A fitted model's guesses for materials that may not exist (not calculations)

ML-r2SCAN run on platinum boride Pt3B4 (space group C2/m, no. 12) finished: bare plasma frequency ωpl = 4.41 eV
ML-r2SCAN run on Sc2In3GeRu2 (space group P4/mmm, no. 123) finished: bare plasma frequency ωpl = 4.04 eV
ML-r2SCAN run on calcium manganese nickel germanide CaMnNiGe2 (space group I-4m2, no. 119) finished: bare plasma frequency ωpl = 2.83 eV
ML-r2SCAN run on Ru3AsO2 (space group P-3m1, no. 164) finished: bare plasma frequency ωpl = 4.06 eV
ML-r2SCAN run on La3YAl3V4Fe (space group P63mc) finished: bare plasma frequency ωpl = 1.57 eV
ML-r2SCAN run on CaMgZr2Ir4 intermetallic (space group R-3m, no. 166) finished: bare plasma frequency ωpl = 3.47 eV
ML-r2SCAN run on niobium cobalt silicide Nb2CoSi (space group P21/m, no. 11) finished: bare plasma frequency ωpl = 2.64 eV
ML-r2SCAN run on LaHfTaIr2 (space group I-4m2) finished: bare plasma frequency ωpl = 3.88 eV
ML-r2SCAN run on BaHf2Mg4Pd6 intermetallic (space group Pm, no. 6) finished: bare plasma frequency ωpl = 3.33 eV
ML-r2SCAN run on Ni2Pt6Ga intermetallic (space group C2/m, no. 12) finished: bare plasma frequency ωpl = 3.97 eV
ML-r2SCAN run on silver gallium antimonide Ag6GaSb2 (space group C2/m, no. 12) finished: bare plasma frequency ωpl = 4.95 eV
ML-r2SCAN run on lanthanum nickel ruthenium arsenide LaNiRuAs2 (space group P4/nmm, no. 129) finished: bare plasma frequency ωpl = 3.47 eV